At the ML-r2SCAN level, amorphous Sc89B11 (remark: a learned potential made the glass) shows a ρ of 3.12 g/cm^3. According to ML-r2SCAN, melt-quenched amorphous Co72Ta10P18 (at.%) (remark: a learned potential made the glass) has a ρ of 9.59 g/cm^3.